Estimated by a model fitted to DFT

{"formula": "hexagonal ZrTe(10-10)/tetragonal Zr2Ni(101)", "xc": "ML-predicted r2SCAN+rVV10", "ideal work of separation [J/m²]": 1.63}
{"formula": "Pm-3m CoGa(111) on Fm-3m CaF2(111)", "xc": "ML-predicted r2SCAN+rVV10", "remark": "this method failed a lab check: work of separation", "ideal work of separation [J/m²]": 0.99}
{"formula": "P63/mcm Zr5Al3C(0001) on P63/mmc Tc(0001)", "xc": "ML-predicted r2SCAN+rVV10", "ideal work of separation [J/m²]": 4.21}
{"formula": "cubic ScAl3(100)/monoclinic Cu2GeSe3(010)", "xc": "ML-predicted r2SCAN+rVV10", "remark": "this method failed a lab check: work of separation", "ideal work of separation [J/m²]": 1.54}
{"formula": "MgTiO3(10−14)/CuZn(110) interface", "xc": "ML-predicted r2SCAN+rVV10", "remark": "this method failed a lab check: a work of adhesion's change between two substrates", "ideal work of separation [J/m²]": 0.89}
{"formula": "Pd(001) on CaWO4(001) (scheelite structure)", "xc": "ML-predicted r2SCAN+rVV10", "remark": "this method failed a lab check: a work of adhesion's change between two substrates", "ideal work of separation [J/m²]": 0.75}
{"formula": "orthorhombic SrSn(010)/orthorhombic WP2(010)", "xc": "ML-predicted r2SCAN+rVV10", "ideal work of separation [J/m²]": 1.29}
{"formula": "cubic Rh(110)/cubic TbZn(100)", "xc": "ML-predicted r2SCAN+rVV10", "ideal work of separation [J/m²]": 4.82}
{"formula": "tetragonal SnO2(101)/rhombohedral KPrS2(10-14)", "xc": "ML-predicted r2SCAN+rVV10", "ideal work of separation [J/m²]": 0.94}
{"formula": "cubic SrO(100)/cubic CuCl(100)", "xc": "ML-predicted r2SCAN+rVV10", "ideal work of separation [J/m²]": 0.95}
{"formula": "hexagonal YSi2(10-10)/rhombohedral AlF3(11-20)", "xc": "ML-predicted r2SCAN+rVV10", "remark": "this method failed a lab check: work of separation", "ideal work of separation [J/m²]": 0.48}
{"formula": "orthorhombic Ir2Si(001)/orthorhombic CaBr2(110)", "xc": "ML-predicted r2SCAN+rVV10", "remark": "this method failed a lab check: work of separation", "ideal work of separation [J/m²]": 0.47}
{"formula": "cubic Nb3Ge(111)/hexagonal Ti5Si3(0001)", "xc": "ML-predicted r2SCAN+rVV10", "ideal work of separation [J/m²]": 4.43}
{"formula": "K-terminated KMgF3(001)/Ca(111) interface", "xc": "ML-predicted r2SCAN+rVV10", "remark": "this method failed a lab check: a work of adhesion's change between two substrates", "ideal work of separation [J/m²]": 0.25}
{"formula": "cubic ThGe(100)/cubic NaF(100)", "xc": "ML-predicted r2SCAN+rVV10", "remark": "this method failed a lab check: work of separation", "ideal work of separation [J/m²]": 0.48}
{"formula": "trigonal TiSe2(0001)/cubic GaSb(110)", "xc": "ML-predicted r2SCAN+rVV10", "remark": "this method failed a lab check: work of separation", "ideal work of separation [J/m²]": 0.28}
{"formula": "Im-3m Na(110) on P63/mmc MoSe2(0001)", "xc": "ML-predicted r2SCAN+rVV10", "remark": "this method failed a lab check: work of separation", "ideal work of separation [J/m²]": 0.77}
{"formula": "cubic ZrC(100)/cubic Ti3InN(100)", "xc": "ML-predicted r2SCAN+rVV10", "ideal work of separation [J/m²]": 2.73}
{"formula": "hexagonal Nb4AlC3(0001)/hexagonal GaN(0001)A", "xc": "ML-predicted r2SCAN+rVV10", "remark": "this method failed a lab check: work of separation", "ideal work of separation [J/m²]": 4.31}
{"formula": "Fm-3m SnF3(110) on C2/m BaBiO3(10-1)", "xc": "ML-predicted r2SCAN+rVV10", "ideal work of separation [J/m²]": 1.61}
{"formula": "cubic YPt2(100)/trigonal Sm2O2S(01-11)", "xc": "ML-predicted r2SCAN+rVV10", "remark": "this method failed a lab check: work of separation", "ideal work of separation [J/m²]": 1.54}
{"formula": "hexagonal Zr5Si3(0001)/trigonal SrMg2As2(0001)", "xc": "ML-predicted r2SCAN+rVV10", "remark": "this method failed a lab check: work of separation", "ideal work of separation [J/m²]": 2.31}
{"formula": "orthorhombic Cu2SnTe3(010)/tetragonal CuGaS2(110)", "xc": "ML-predicted r2SCAN+rVV10", "remark": "this method failed a lab check: work of separation", "ideal work of separation [J/m²]": 0.39}
{"formula": "Cmmm BiTi8O7(010) on P4/nmm AcOBr(001)", "xc": "ML-predicted r2SCAN+rVV10", "remark": "this method failed a lab check: work of separation", "ideal work of separation [J/m²]": 0.33}